At room temperature, SnHgNiS₄ has an ML-estimated bandgap of 1.8 electron volts. At room temperature, Y₉GeBi₃O₂₀ has an ML-estimated bandgap of 4.0 electron volts. At room temperature, Sb₀.₉₂P₀.₀₈ (space group R3̄m) has an ML-estimated bulk modulus K of 32.9 GPa. At room temperature, Tl₂Se₀.₅₉S₀.₄₁ has an ML-estimated thermal conductivity of 0.0067 W/(cm K). At room temperature, Os₂Ba₆ON₆ has an ML-estimated volume per atom of 22.6 Å³. At room temperature, LiO0.94F0.06 [R-3m] has an ML-estimated bandgap of 4.4 electron volts. At room temperature, KGa2Br6I has an ML-estimated bandgap of 5.2 electron volts. At room temperature, Nb₂Sr₅Br₂O₁₅ has an ML-estimated bandgap of 3.4 electron volts. At room temperature, Li₂Si₀.₈Ti₀.₂O₃ has an ML-estimated bandgap of 5.1 electron volts. At room temperature, In₄Gd₂Si₆O₂₁ has an ML-estimated modulus of elasticity of 164 GPa. At room temperature, La₂AsNiO₆ has an ML-estimated bandgap of 1.9 electron volts. At room temperature, Fe₀.₁₆Mn₀.₈₄Al₂O₄ (Fd3̄m) has an ML-estimated lattice constant a of 8.20 Å. At room temperature, R3̄m BaSi₃ has an ML-estimated Debye temperature of 338 K. At room temperature, V₂FeO₆ has an ML-estimated formation enthalpy of -2.17 eV/at.. At room temperature, LiFeN4O12 has an ML-estimated bandgap of 2.8 electron volts. At room temperature, HoCPd₃ (Pm3̄m) has an ML-estimated lattice constant a of 3.839 Å.